Surrogate-model predictions

ML-estimated hybrid DFT (HSE06) predicts that a pair made of a Si-on-C antisite and Mg incorporated on the Si sublattice in 4H-carborundum (remark: shallow levels aren't counted) has a charge-state transition level (0/-1) referenced to the VBM of 1.39 eV. ML-predicted hybrid DFT (HSE06) gives a pair made of W incorporated on the Hf sublattice and Ta incorporated on the Hf sublattice in monoclinic hafnium(IV) oxide (P21/c) (remark: shallow levels aren't counted) a charge-state transition level (+1/0) referenced to the VBM of 4.5 eV. surrogate hybrid DFT (HSE06) gives a pair made of the N self-interstitial and Mn at an interstitial site in wurtzite aluminium nitride (P63mc) (remark: shallow levels aren't counted) a charge-state transition level (-1/-2) referenced to the VBM of 4.88 eV.